Machine-learning estimates, not calculations

crystal, theory, remark, result
P41212 Ti5Si4(001) on top of Pnma SrCaGe(100), ML-estimated r²SCAN+rVV10, this method failed a lab check: work of separation, work of separation per unit area 1.69 J/m2
Fm-3m K2Pt(111) on top of F-43m ScAuSn(110), ML-estimated r²SCAN+rVV10, -, work of separation per unit area 1.32 J/m2
Cm ScAl3N4(010) [wurtzite (11-20)] on top of P63/mmc InGaO3(0001), ML-estimated r²SCAN+rVV10, -, work of separation per unit area 2.74 J/m2
Fm-3m TiC(100) on top of P4/nmm TaMoN(001), ML-estimated r²SCAN+rVV10, -, work of separation per unit area 4.38 J/m2
Fm-3m LiBr(100) on top of I-4 ZnGa2Te4(100), ML-estimated r²SCAN+rVV10, -, work of separation per unit area 0.16 J/m2
Fm-3m Co2FeGa(100) on P-4m2 Ga2AsP(100) [zincblende (110)], ML-estimated r²SCAN+rVV10, this method failed a lab check: work of separation, work of separation per unit area 2.58 J/m2
P-6m2 LiPd(10-10) on top of Pnma PtGe(011), ML-estimated r²SCAN+rVV10, -, work of separation per unit area 2.5 J/m2
P6/mmm NbAu2(10-10) on top of R-3m RbSmSe2(10-14), ML-estimated r²SCAN+rVV10, this method failed a lab check: work of separation, work of separation per unit area 1.84 J/m2
Fm-3m Al(100) on top of Ia-3 Pr2O3(100), ML-estimated r²SCAN+rVV10, this method failed a lab check: work of separation, work of separation per unit area 1.18 J/m2
P213 RhSi(110) on top of P4/mmm MnIr(101), ML-estimated r²SCAN+rVV10, -, work of separation per unit area 3.52 J/m2
Pm-3m Ba3SnO(100) on C2/m CuAl(10-1), ML-estimated r²SCAN+rVV10, -, work of separation per unit area 1.73 J/m2
P4/mmm CoPt(101) on top of Im-3m K(110), ML-estimated r²SCAN+rVV10, -, work of separation per unit area 1.39 J/m2
Fd-3m C(100) on Cmc21 Gd3GaO6(110), ML-estimated r²SCAN+rVV10, -, work of separation per unit area 1.69 J/m2
P63/mmc Mg(10-11) on top of P63/mmc MnSb(10-10), ML-estimated r²SCAN+rVV10, -, work of separation per unit area 1.54 J/m2
Ir(111)/TaSi2(10−11) interface, ML-estimated r²SCAN+rVV10, "this method has passed no lab check, and failed one on pairs that react", interface separation energy 4.57 J/m2
Pnma YScO3(110) on Pbcn BiVO4(010), ML-estimated r²SCAN+rVV10, -, work of separation per unit area 1.6 J/m2
R-3m Sr2NBr(0001) on top of I4/mcm TlInSe2(100), ML-estimated r²SCAN+rVV10, -, work of separation per unit area 0.61 J/m2
Pm-3m VTc(100) on top of Pm-3m YPt3(111), ML-estimated r²SCAN+rVV10, -, work of separation per unit area 4.36 J/m2
P63/mmc Zn(10-10) on top of Fm-3m Al(100), ML-estimated r²SCAN+rVV10, -, work of separation per unit area 1.59 J/m2
P6/mmm NdGa2(0001) on top of F-43m InP(111)B, ML-estimated r²SCAN+rVV10, this method failed a lab check: work of separation, work of separation per unit area 2.76 J/m2
P21/c NdCuS2(001) on top of P63/mmc GaS(0001), ML-estimated r²SCAN+rVV10, -, work of separation per unit area 0.25 J/m2
Pm-3m NbO(110) on top of Pm-3m BaNbO3(110), ML-estimated r²SCAN+rVV10, -, work of separation per unit area 2.44 J/m2
Fm-3m Rh(100) on P63/mmc Zn(0001), ML-estimated r²SCAN+rVV10, -, work of separation per unit area 4.05 J/m2
C2/c LiTa3O8(110) on top of Fd-3m Ca2Ta2O7(110), ML-estimated r²SCAN+rVV10, -, work of separation per unit area 0.64 J/m2
P63/mcm Ta5N6(10-10) on top of Pm-3m HoMg(100), ML-estimated r²SCAN+rVV10, -, work of separation per unit area 4.47 J/m2
P42/mnm MnO2(110) on top of R-3 Ba2BiSbO6(11-20), ML-estimated r²SCAN+rVV10, -, work of separation per unit area 1.4 J/m2
P-3m1 AgScSe2(10-10) on top of P63/mmc MoSe2(0001), ML-estimated r²SCAN+rVV10, -, work of separation per unit area 0.25 J/m2
Fm-3m NbN(100) on top of I-43m Ca4Al6O13(100), ML-estimated r²SCAN+rVV10, this method failed a lab check: work of separation, work of separation per unit area 1.84 J/m2
Pnnm Ti2Se(010) on F-43m BAs(111)A, ML-estimated r²SCAN+rVV10, this method failed a lab check: work of separation, work of separation per unit area 3.07 J/m2
Cmcm ZrSi2(001) on Fm-3m ZrB12(100), ML-estimated r²SCAN+rVV10, -, work of separation per unit area 2.64 J/m2
R-3m Bi2Te2S(0001) on top of F-43m CuI(111)A, ML-estimated r²SCAN+rVV10, -, work of separation per unit area 0.38 J/m2
Ca(111) on Ti-ended Ti2GaC(0001) (211 MAX structure), ML-estimated r²SCAN+rVV10, "this method has passed no lab check, and failed one on pairs that react", interface separation energy 2.13 J/m2